Estimated by a model fitted to DFT

We ran ML-predicted r2SCAN+rVV10 on the cubic TaN (100)/tetragonal ZrSiS (001) interface and found that its work of separation is 1.53 J m-2. We ran ML-predicted r2SCAN+rVV10 on the hexagonal ZrB2 (0001)/tetragonal CuAl2 (110) interface and found that its work of separation is 3.71 J m-2. We ran ML-predicted r2SCAN+rVV10 on the Cr (110)/spinel-type ZnGa2O4 (001) interface (remark: this method failed a lab check: a work of adhesion's change between two substrates) and found that its work of separation is 1.9 J m-2. We ran ML-predicted r2SCAN+rVV10 on the tetragonal GeO2 (110)/cubic Mg2Ge (110) interface and found that its work of separation is 2.02 J m-2. When P63mc Ru7B3(10-10) on Pbcn W2C(010) is calculated with ML-predicted r2SCAN+rVV10, the work of separation is 5.21 J m-2. We ran ML-predicted r2SCAN+rVV10 on the fcc Cu (110)/trigonal TiSe2 (0001) interface and found that its work of separation is 1.35 J m-2. When CuPd(110) on Ta2B(101) (CuAl2 structure) is calculated with ML-predicted r2SCAN+rVV10 (remark: this method has passed no lab check, and failed one on pairs that react), the work of separation is 4.56 J m-2. We ran ML-predicted r2SCAN+rVV10 on Fm-3m Ag(100) on F-43m TbNiSb(100) (remark: this method failed a lab check: work of separation) and found that its work of separation is 1.88 J m-2. We ran ML-predicted r2SCAN+rVV10 on the fcc Cu (100)/monoclinic Y2Si2O7 (010) interface (remark: this method failed a lab check: work of separation) and found that its work of separation is 1 J m-2. When the tetragonal Ta2Se (001)/WC-type ZrTe (10-10) interface is calculated with ML-predicted r2SCAN+rVV10, the work of separation is 0.35 J m-2. When R-3 Mo3Te4(10-11) on I-42m V3S(101) is calculated with ML-predicted r2SCAN+rVV10, the work of separation is 2.1 J m-2. We ran ML-predicted r2SCAN+rVV10 on the body-centered tetragonal Pa (101)/rhombohedral As (0001) interface and found that its work of separation is 2.63 J m-2. We ran ML-predicted r2SCAN+rVV10 on the cubic ScS (100)/tetragonal Zr2Ni (101) interface and found that its work of separation is 1.76 J m-2. When the 3C-Ag (111)/monoclinic Al2O3 (100) interface is calculated with ML-predicted r2SCAN+rVV10 (remark: this method failed a lab check: work of separation), the work of separation is 0.5 J m-2. We ran ML-predicted r2SCAN+rVV10 on the trigonal ZrTe2 (0001)/hexagonal BaAgP (0001) interface (remark: this method failed a lab check: work of separation) and found that its work of separation is 0.68 J m-2. We ran ML-predicted r2SCAN+rVV10 on the tetragonal Mo2B (001)/hexagonal Zr3Al3C5 (0001) interface and found that its work of separation is 3.43 J m-2.